Estimates, from a fitted model

Columns: ML-estimated Poisson coefficient; ML-estimated heat of formation [eV per atom]; ML-estimated room-temperature thermal conductivity [W/m·K]; ML-estimated modulus of rigidity [GPa]; ML-estimated volume per atom V₀ [Å³]
Ce₃RbIBr₉ is 0.30 -2.2 0.57 10.5 33.8
Bi₂SrO₄ is 0.23 -1.8 1.76 19.4 18.19
Cu₀.₀₀₁₉SiB₀.₀₁₇₁C₁.₀₁₇ is 0.17 -0.33 160 179 10.38
PrSc₀.₁B₀.₉S₃ is 0.29 -1.6 1.28 27.8 20.5
Ag₂Ge is 0.38 0.06 32.5 23.5 17.35
TiScGe is 0.26 -0.80 13.8 57 18.47